Machine-learning estimates, not calculations

## monoclinic HfO2 in P21/c, I in place of one O atom paired with substitutional La on the Hf sublattice
ML-estimated HSE06 results
association energy for I_O(+3) + La_Hf(-1) → I_O–La_Hf(+2): 1.32 eV